Machine-learning estimates, not calculations

P63/mmc Tm(10-11) on P6/mmm TaB2(10-11) / ML-estimated r2SCAN+rVV10 / work of separation 3.48 J m-2
Cmcm TaB(111) on Pm-3m NbIr3(100) / ML-estimated r2SCAN+rVV10 / work of separation 5.87 J m-2
Sr(111) on a ZnO(112̄0) substrate / ML-estimated r2SCAN+rVV10 (remark: this method failed a lab check: a work of adhesion's change between two substrates) / work of separation 1.58 J m-2
PdHg(101)/NiSi₂(111) / ML-estimated r2SCAN+rVV10 / work of separation 2.2 J m-2
BaAu₂O₄(100)/RuAs₂(010) / ML-estimated r2SCAN+rVV10 / work of separation 2.29 J m-2
Ti₃Al(101̄0)/V₃B₄(001) / ML-estimated r2SCAN+rVV10 / work of separation 5.04 J m-2
Hf₃AlN(001)/LaSn₃(111) / ML-estimated r2SCAN+rVV10 / work of separation 2.39 J m-2
YGe₃(010)/Au(111) / ML-estimated r2SCAN+rVV10 / work of separation 2.68 J m-2
Pm-3m CoGa(110) on R-3c TeO3(12-32) / ML-estimated r2SCAN+rVV10 (remark: this method failed a lab check: work of separation) / work of separation 2.52 J m-2
I4/m Hf5Te4(110) on I41/a CaWO4(001) / ML-estimated r2SCAN+rVV10 (remark: this method failed a lab check: work of separation) / work of separation 0.93 J m-2
CsCl(110)/BaAu₂O₄(110) / ML-estimated r2SCAN+rVV10 / work of separation 0.31 J m-2
Zr(0001)/AlF₃(101̄1) / ML-estimated r2SCAN+rVV10 (remark: this method failed a lab check: work of separation) / work of separation 1.81 J m-2
PrPt₂(110)/Ru₂Si(010) / ML-estimated r2SCAN+rVV10 / work of separation 3.71 J m-2
Ag(001) on a tetragonal zirconia-structured HfO₂(101) substrate / ML-estimated r2SCAN+rVV10 (remark: this method failed a lab check: a work of adhesion's change between two substrates) / work of separation 0.76 J m-2
NiWO₄(120)/Al₄C₃(0001) / ML-estimated r2SCAN+rVV10 / work of separation 1.21 J m-2
Ta₅Si₃(110)/HfGeO₄(001) / ML-estimated r2SCAN+rVV10 (remark: this method failed a lab check: work of separation) / work of separation 2.47 J m-2
BaAg₅(101̄0)/LaOBr(001) / ML-estimated r2SCAN+rVV10 (remark: this method failed a lab check: work of separation) / work of separation 0.45 J m-2
Cmcm ScGe(010) on Pm-3m SrTiO3(110) / ML-estimated r2SCAN+rVV10 (remark: this method failed a lab check: work of separation) / work of separation 1.5 J m-2
NiSb(0001)/Er₂O₂Se(0001) / ML-estimated r2SCAN+rVV10 (remark: this method failed a lab check: work of separation) / work of separation 2.31 J m-2
V(110) on an InTaO₄(010) substrate / ML-estimated r2SCAN+rVV10 (remark: this method failed a lab check: a work of adhesion's change between two substrates) / work of separation 3.17 J m-2
ZrRh₃(100)/AlInN₂(010) [wurtzite (10-10)] / ML-estimated r2SCAN+rVV10 (remark: this method failed a lab check: work of separation) / work of separation 3 J m-2
ScPt(110)/tetragonal BaTiO₃(100) / ML-estimated r2SCAN+rVV10 (remark: this method failed a lab check: work of separation) / work of separation 2.05 J m-2
I41/amd Sn(100) on P4/mmm MnPt(110) / ML-estimated r2SCAN+rVV10 / work of separation 2.4 J m-2
Fm-3m Pd(110) on P4/mbm Ta3B2(110) / ML-estimated r2SCAN+rVV10 / work of separation 5.17 J m-2